{"compound": "WCuRu2", "space_group": "P4/mmm", "method": "ML-DFT-r2SCAN", "DOS at the Fermi level (SOC included) [per eV per atom]": 0.68}
{"compound": "Rh5AlIn6", "space_group": "P2/m", "method": "ML-DFT-r2SCAN", "DOS at the Fermi level (SOC included) [per eV per atom]": 0.375}
{"compound": "Sr2La6Al12Ni21Ag2", "space_group": "No. 10", "method": "ML-DFT-r2SCAN", "DOS at the Fermi level (SOC included) [per eV per atom]": 0.568}
{"compound": "Y3Sc9Cr6S2", "space_group": "No. 44", "method": "ML-r2SCAN+rVV10", "DOS at the Fermi level (SOC included) [per eV per atom]": 0.588}